Neural-network predictions for materials that may not exist

Calculations on Pt2InSi2 (space group C2/m) with ML-DFT-r2SCAN yield a states at the Fermi level of 0.22 per eV per atom.